A fitted model's guesses for possibly hypothetical materials (not calculations).

Q: What does ML-r²SCAN with HSE06's shift give for glassy GaS (atomic ratio Ga:S = 42:58) (remark: a learned potential made the glass; this method failed a lab check)?
A: The predicted optical band gap (Tauc) is 2.53 eV.

Task: estimate the ML-r²SCAN with HSE06's shift result for a-Te$_{41}$Se$_{31}$Fe$_{16}$Ga$_{12}$ (remark: a learned potential made the glass; this method failed a lab check).
Answer: predicted optical band gap (Tauc) 0.88 eV

Q: What does ML-r²SCAN with HSE06's shift give for amorphous Te$_{94}$Ge$_{5}$Ba$_{1}$ (remark: a learned potential made the glass; this method failed a lab check)?
A: The predicted optical band gap (Tauc) is 0.49 eV.

Task: estimate the ML-r²SCAN with HSE06's shift result for amorphous Hf80Se20 oxynitride with 42% N (remark: a learned potential made the glass; this method failed a lab check).
Answer: predicted optical band gap (Tauc) 3.28 eV

Task: estimate the ML-r²SCAN with HSE06's shift result for amorphous Ga10Te52Se38 (remark: a learned potential made the glass; this method failed a lab check).
Answer: predicted optical band gap (Tauc) 0.69 eV

Q: What does ML-r²SCAN with HSE06's shift give for amorphous Fe65Ti19La16 oxide (remark: a learned potential made the glass; this method failed a lab check)?
A: The predicted optical band gap (Tauc) is 4.05 eV.

Q: What does ML-r²SCAN with HSE06's shift give for glassy Si–Zr–Al–O (22.8 at.% Si, 7.1 at.% Zr, 4.1 at.% Al and 66 at.% O) (remark: a learned potential made the glass; this method failed a lab check)?
A: The predicted optical band gap (Tauc) is 5.89 eV.

Q: What does ML-r²SCAN with HSE06's shift give for glassy SbTe (atomic ratio Sb:Te = 82:18) (remark: a learned potential made the glass; this method failed a lab check)?
A: The predicted optical band gap (Tauc) is 0.27 eV.

Task: estimate the ML-r²SCAN with HSE06's shift result for amorphous P63Hf27Co10 oxide (remark: a learned potential made the glass; this method failed a lab check).
Answer: predicted optical band gap (Tauc) 5.60 eV

Task: estimate the ML-r²SCAN with HSE06's shift result for glassy AlSiC (atomic ratio Al:Si:C = 13:27:60) (remark: a learned potential made the glass; this method failed a lab check).
Answer: predicted optical band gap (Tauc) 2.87 eV

Task: estimate the ML-r²SCAN with HSE06's shift result for glassy Si–B–Al–O (24.3 at.% Si, 6 at.% B, 4.9 at.% Al and 64.9 at.% O) (remark: a learned potential made the glass; this method failed a lab check).
Answer: predicted optical band gap (Tauc) 7.46 eV

Task: estimate the ML-r²SCAN with HSE06's shift result for glassy TaTeSe (atomic ratio Ta:Te:Se = 10:24:66) (remark: a learned potential made the glass; this method failed a lab check).
Answer: predicted optical band gap (Tauc) 1.02 eV

Task: estimate the ML-r²SCAN with HSE06's shift result for glassy Al–Si–Sr–O–N (31.1 at.% Al, 5.4 at.% Si, 5 at.% Sr, 50.9 at.% O and 7.6 at.% N) (remark: a learned potential made the glass; this method failed a lab check).
Answer: predicted optical band gap (Tauc) 5.15 eV

Task: estimate the ML-r²SCAN with HSE06's shift result for glassy Ti–Nb–O (25.1 at.% Ti, 7.1 at.% Nb and 67.8 at.% O) (remark: a learned potential made the glass; this method failed a lab check).
Answer: predicted optical band gap (Tauc) 4.03 eV

Task: estimate the ML-r²SCAN with HSE06's shift result for glassy Ti–Na–Zn–O (27.5 at.% Ti, 7.6 at.% Na, 3.1 at.% Zn and 61.8 at.% O) (remark: a learned potential made the glass; this method failed a lab check).
Answer: predicted optical band gap (Tauc) 4.13 eV

Q: What does ML-r²SCAN with HSE06's shift give for amorphous P46S40Al14 oxynitride with 32% N (remark: a learned potential made the glass; this method failed a lab check)?
A: The predicted optical band gap (Tauc) is 5.03 eV.

Task: estimate the ML-r²SCAN with HSE06's shift result for glassy InPS (atomic ratio In:P:S = 33:17:50) (remark: a learned potential made the glass; this method failed a lab check).
Answer: predicted optical band gap (Tauc) 1.72 eV

Q: What does ML-r²SCAN with HSE06's shift give for amorphous Ge26As3S31Te40 (remark: a learned potential made the glass; this method failed a lab check)?
A: The predicted optical band gap (Tauc) is 0.89 eV.

Q: What does ML-r²SCAN with HSE06's shift give for glassy SiSbTeSe (atomic ratio Si:Sb:Te:Se = 11:27:16:46) (remark: a learned potential made the glass; this method failed a lab check)?
A: The predicted optical band gap (Tauc) is 1.31 eV.

Task: estimate the ML-r²SCAN with HSE06's shift result for amorphous Si31Ta27Ge25Ca17 oxide (remark: a learned potential made the glass; this method failed a lab check).
Answer: predicted optical band gap (Tauc) 5.26 eV

Q: What does ML-r²SCAN with HSE06's shift give for glassy Si–Na–O (31 at.% Si, 4.6 at.% Na and 64.3 at.% O) (remark: a learned potential made the glass; this method failed a lab check)?
A: The predicted optical band gap (Tauc) is 7.12 eV.

Q: What does ML-r²SCAN with HSE06's shift give for glassy Zr–Si–O (29.7 at.% Zr, 3.7 at.% Si and 66.7 at.% O) (remark: a learned potential made the glass; this method failed a lab check)?
A: The predicted optical band gap (Tauc) is 5.15 eV.

Task: estimate the ML-r²SCAN with HSE06's shift result for glassy Nb–Zr–Si–Ge–O (20.1 at.% Nb, 3.9 at.% Zr, 3.3 at.% Si, 2.7 at.% Ge and 70 at.% O) (remark: a learned potential made the glass; this method failed a lab check).
Answer: predicted optical band gap (Tauc) 4.30 eV

Q: What does ML-r²SCAN with HSE06's shift give for glassy Pb–Ti–Si–Nb–O (10.7 at.% Pb, 10 at.% Ti, 8.2 at.% Si, 6.8 at.% Nb and 64.2 at.% O) (remark: a learned potential made the glass; this method failed a lab check)?
A: The predicted optical band gap (Tauc) is 3.97 eV.

Q: What does ML-r²SCAN with HSE06's shift give for glassy Te–Sr–Si–Ti–O (19.5 at.% Te, 14.5 at.% Sr, 2.7 at.% Si, 1.5 at.% Ti and 61.8 at.% O) (remark: a learned potential made the glass; this method failed a lab check)?
A: The predicted optical band gap (Tauc) is 3.86 eV.

Q: What does ML-r²SCAN with HSE06's shift give for glassy Ta–Ge–Nb–O (21 at.% Ta, 4.1 at.% Ge, 4.1 at.% Nb and 70.8 at.% O) (remark: a learned potential made the glass; this method failed a lab check)?
A: The predicted optical band gap (Tauc) is 4.55 eV.

Task: estimate the ML-r²SCAN with HSE06's shift result for glassy Si–Zr–O–N (31.8 at.% Si, 8.4 at.% Zr, 18.5 at.% O and 41.3 at.% N) (remark: a learned potential made the glass; this method failed a lab check).
Answer: predicted optical band gap (Tauc) 3.59 eV

Task: estimate the ML-r²SCAN with HSE06's shift result for glassy Y–Hf–Al–Zr–O (11.4 at.% Y, 10.7 at.% Hf, 9.6 at.% Al, 5.2 at.% Zr and 63.2 at.% O) (remark: a learned potential made the glass; this method failed a lab check).
Answer: predicted optical band gap (Tauc) 5.51 eV

Task: estimate the ML-r²SCAN with HSE06's shift result for amorphous Al60Hf23Si17 oxide (remark: a learned potential made the glass; this method failed a lab check).
Answer: predicted optical band gap (Tauc) 6.01 eV

Task: estimate the ML-r²SCAN with HSE06's shift result for glassy Zr–Ta–Ti–Hf–O (10.6 at.% Zr, 8 at.% Ta, 7.7 at.% Ti, 5.8 at.% Hf and 68 at.% O) (remark: a learned potential made the glass; this method failed a lab check).
Answer: predicted optical band gap (Tauc) 4.41 eV

Q: What does ML-r²SCAN with HSE06's shift give for glassy Si–Al–O–N (26.3 at.% Si, 12.4 at.% Al, 41.7 at.% O and 19.6 at.% N) (remark: a learned potential made the glass; this method failed a lab check)?
A: The predicted optical band gap (Tauc) is 5.53 eV.

Q: What does ML-r²SCAN with HSE06's shift give for amorphous Sn50Ge30In20 oxide (remark: a learned potential made the glass; this method failed a lab check)?
A: The predicted optical band gap (Tauc) is 2.51 eV.